Estimates for ideal, clean interfaces

- Rh(001)/N-terminated Ti3AlN(111): surrogate r2SCAN+rVV10 (remark: this method has passed no lab check, and failed one on pairs that react) reversible work per unit area to separate the interface into two free surfaces 4.65 J/m²